Estimated by a model fitted to DFT

Q: What does estimated r2SCAN+rVV10 give for ZrTe2(0001) on top of Ag2F(10-10)?
A: The work of separation is 0.68 J/m².

Task: estimate the estimated r2SCAN+rVV10 result for MnTe(10-10) on top of Zn2V2O7(111).
Answer: work of separation 0.92 J/m²

Task: estimate the estimated r2SCAN+rVV10 result for P21/m Nb2Se3(10-1) on I4/mcm W5Si3(100).
Answer: work of separation 1.37 J/m²

Task: estimate the estimated r2SCAN+rVV10 result for YB12(110) on top of Si(110) (remark: this method failed a lab check: work of separation).
Answer: work of separation 3.36 J/m²

Q: What does estimated r2SCAN+rVV10 give for Nb2Se3(10-1) on top of LaMg2(110)?
A: The work of separation is 1.67 J/m².

Q: What does estimated r2SCAN+rVV10 give for I4/mmm ZrH2(112) on Fd-3m Ge(110) (remark: this method failed a lab check: work of separation)?
A: The work of separation is 2.08 J/m².

Task: estimate the estimated r2SCAN+rVV10 result for HfS2(0001) on top of KNO3(11-20).
Answer: work of separation 0.24 J/m²

Q: What does estimated r2SCAN+rVV10 give for the Ta2C(01−11)/Rh(111) interface (remark: this method has passed no lab check, and failed one on pairs that react)?
A: The work of separation is 5 J/m².

Task: estimate the estimated r2SCAN+rVV10 result for BeO(11-20) on top of cubic GaN(100).
Answer: work of separation 2.89 J/m²

Q: What does estimated r2SCAN+rVV10 give for β-W(100) on top of tetragonal MoO2(001)?
A: The work of separation is 4.58 J/m².

Task: estimate the estimated r2SCAN+rVV10 result for Nb3Pt(110) on top of AcH2(110).
Answer: work of separation 2.3 J/m²

Q: What does estimated r2SCAN+rVV10 give for CuAl2(101) on top of FeP2(010) (remark: this method failed a lab check: work of separation)?
A: The work of separation is 2.11 J/m².

Q: What does estimated r2SCAN+rVV10 give for CuZn(110) on HfO2(001) (tetragonal zirconia structure) (remark: this method failed a lab check: a work of adhesion's change between two substrates)?
A: The work of separation is 0.88 J/m².

Task: estimate the estimated r2SCAN+rVV10 result for PbSe(111) on top of KCl(100).
Answer: work of separation 0.19 J/m²

Task: estimate the estimated r2SCAN+rVV10 result for Fm-3m YSe(100) on P63/mmc Zr2InN(0001).
Answer: work of separation 1.86 J/m²

Task: estimate the estimated r2SCAN+rVV10 result for cubic ZnS(111)B on top of YI3(0001).
Answer: work of separation 0.27 J/m²

Q: What does estimated r2SCAN+rVV10 give for NdPt2(110) on top of Ta2AlC(0001)?
A: The work of separation is 4.37 J/m².

Q: What does estimated r2SCAN+rVV10 give for I4/mmm TaNi2(110) on Pnnm InS(010) (remark: this method failed a lab check: work of separation)?
A: The work of separation is 2.72 J/m².

Task: estimate the estimated r2SCAN+rVV10 result for P63/mmc Mo2GaC(0001) on Pm-3m NbIr3(111).
Answer: work of separation 5.48 J/m²

Q: What does estimated r2SCAN+rVV10 give for SrMg(110) on top of CuAl(001)?
A: The work of separation is 2.32 J/m².

Task: estimate the estimated r2SCAN+rVV10 result for P4/nmm TaMoN(001) on Pnma TiB(001).
Answer: work of separation 3.65 J/m²

Task: estimate the estimated r2SCAN+rVV10 result for Ta2Se(001) on top of TiSi2(001) [Cmcm].
Answer: work of separation 0.54 J/m²

Task: estimate the estimated r2SCAN+rVV10 result for HfRu(110) on top of Nb(100).
Answer: work of separation 4.08 J/m²

Q: What does estimated r2SCAN+rVV10 give for the MoO2(100)/Cr(110) interface (remark: this method has passed no lab check, and failed one on pairs that react)?
A: The work of separation is 2.84 J/m².